Calculated results with some random noise added

| Crystal | Space group | Case | Functional | Binding energy with pair and constituents neutral [eV] |
|---|---|---|---|---|
| monoclinic HfO2 | P21/c | C_O-Mg_Hf complex | approximate HSE06 | 4.58 |